# ML estimates for possibly hypothetical materials

Calculations on As on Y's site in In3YAs4 [P-43m] with ML-r2SCAN+rVV10 with HSE06 band edges (remark: further charges may be stable) yield a (+/0) donor level above the valence band of 0.6 eV. With ML-r2SCAN, we obtain for amorphous SiO2/HfO2 with an oxide layer of 75% Sn and 25% Gd (remark: a learned potential made the glass; this method failed a lab check; the HfO2 is largely crystalline) a V_th shift of -0.12 V. With ML-r2SCAN with HSE06 band edges, we obtain for LaRh2/InGaP2(001) (remark: this method failed a lab check) an electron barrier height of 0.6 eV. With ML-r2SCAN, we obtain for orthorhombic Ag5Ca6Pd [#65] an ω_p of 5.6 eV.